# Surrogate-model predictions for known or invented materials (not calculations)

When the Mg(0001)–1L PdSe₂ interface is calculated with ML-r²SCAN+rVV10, the unrelaxed work of separation is 3.45 J/m².